# Output of a DFT surrogate for possibly hypothetical materials

ML-HSE06 run on Cs2Hg2ZnSnSb4 (P21212) finished: energy of formation = -0.3 eV/atom
ML-r2SCAN run on Sr3CaZn6Ga2Ru8 (P4/mbm, no. 127) finished: energy of formation = -0.2 eV/atom
ML-r2SCAN run on Cu4Pt3In (C2/m) finished: energy of formation = -0.2 eV/atom
ML-HSE06 run on CaThN2 (I4_1/amd, no. 141) finished: energy of formation = -1.5 eV/atom
ML-PBEsol run on Mn7Pt (I4/mcm, no. 140) finished: energy of formation = 0.0 eV/atom
ML-r2SCAN run on W4Cr (I4/m, no. 87) finished: energy of formation = 0.1 eV/atom
ML-r2SCAN+rVV10 run on ZnAuB4C16N16 (C2/m, no. 12) finished: energy of formation = 0.3 eV/atom
ML-r2SCAN run on CaAg3Pd3Au3 (F-43m, no. 216) finished: energy of formation = -0.3 eV/atom